Neural-network predictions for materials that may not exist (not simulated directly):

The (011) surface of Ca2Pt2Ag in Immm was studied in ML-DFT-r2SCAN, where its surface energy γ equals 0.99 J/m^2.
Within ML-DFT-HSE06, P at the Se position in AlSiSe3 in P-31m (remark: further charges may be stable) is found to have a (+/0) charge transition level above the VBM of 0.59 eV.
CaSmAlO4 in I4mm was studied in ML-r2SCAN+U, where its heat of formation equals -3.57 eV/atom.
Within ML-DFT-r2SCAN, Ba4CaAs4(001) surface in Cmce is found to have an ionization potential of 2.15 eV.
Ac2CuO4(203) surface in Cmce (from the bulk band edges) was studied in ML-DFT-HSE06, where its ionization potential equals 5.24 eV.
NiCu(0001) surface in P-3m1 was studied in ML-DFT-r2SCAN, where its adsorption energy E_ads of H at the r2SCAN level equals -0.48 eV.
Within ML-r2SCAN+rVV10, non-crystalline Si–La–B–O (19.8 at.% Si, 9 at.% La, 7.2 at.% B and 64 at.% O) (remark: a learned potential made the glass) is found to have a Young's modulus of elasticity of 61 GPa.
Si(111) covered by ZrC(100) was studied in ML-r2SCAN+rVV10 (remark: this method failed a lab check), where its work of separation W_sep equals 2.32 J/m^2.
Ti6ZnIn4Se(21-30) surface in P63mc was studied in ML-DFT-r2SCAN, where its vacuum work function equals 4.12 eV.
Within ML-r2SCAN+rVV10, Bi3AsTe6 in P21/m is found to have a modulus of rigidity (G) of 10.3 GPa.
MgY on Si(001), with segregated La was studied in ML-DFT-r2SCAN, where its specific interfacial energy equals -0.78 J/m^2.
Within ML-r2SCAN+rVV10 with HSE06 band edges, Ag(111) on SrMoO4(112) (scheelite structure) is found to have a Φ_Bn of 1.14 eV.
1L-PbI2 in contact with Co(0001) was studied in ML-r2SCAN+rVV10, where its ideal work of separation (unrelaxed) equals 0.59 J/m^2.
crystalline Ni3Ir on an Al2O3 substrate was studied in ML-DFT-r2SCAN (remark: a learned potential made the glass; this method failed a lab check), where its Φ_m,eff equals 4.99 eV.
SrZrO3/BaHf0.75Sn0.25O3 on SrZr0.25Ti0.75O3(001) was studied in an ML model of a dielectric-dependent hybrid with spin–orbit coupling (remark: this method failed a lab check), where its CBO (BaHf0.75Sn0.25O3 relative to SrZrO3) equals 0.36 eV.
the LaSb(100)/B4C(010) contact was studied in ML-r2SCAN+rVV10 with HSE06 band edges (remark: this method failed a lab check), where its Φ_Bn equals 2.10 eV.